Estimated by a model fitted to DFT

According to ML-predicted HSE06, Ge on Zr's site next to Re on Zr's site in monoclinic ZrO2 (remark: shallow levels aren't counted) has a E(-3/-4) − E_VBM of 5.19 eV.
At the ML-HSE06 level, Nb on Zn's site next to interstitial Cu in wurtzite ZnO (remark: shallow levels aren't counted) shows a location of ε(+4/+3) above the valence band edge of 1.12 eV.
According to surrogate HSE06, the Se_O-Cu_i pair in sapphire (Al2O3) (remark: shallow levels aren't counted) has a location of ε(+4/+3) above the valence band edge of 0.51 eV.
At the ML-predicted HSE06 level, an interstitial Cr atom in the first coordination shell of F at an interstitial site in bixbyite In2O3 (remark: shallow levels aren't counted) shows a thermodynamic +2/+1 level above the valence band of 1.69 eV.
According to ML-HSE06, a nearest-neighbor pair of a ruthenium atom occupying a silicon site and oxygen substituting for silicon in SiGe, ordered as zinc blende (the real alloy is random) (remark: shallow levels aren't counted) has a transition level above valence band (+2/+1) of 0.22 eV.
At the ML-predicted HSE06 level, Ga on O's site next to Sc on Ga's site in β-Ga2O3 (remark: shallow levels aren't counted) shows a +5/+3 level relative to the VBM of 1.49 eV.
According to ML-predicted HSE06, Mg occupying one Si site with Se at a site normally held by O as its nearest neighbour in α-quartz SiO2 (remark: shallow levels aren't counted) has a ε(0/-1) − E_V of 4 eV.
At the ML-estimated HSE06 level, a nearest-neighbor pair of a Se_N substitution and O at a N site in wurtzite AlN (remark: shallow levels aren't counted) shows a +2/0 charge-state transition energy above the VBM of 4.29 eV.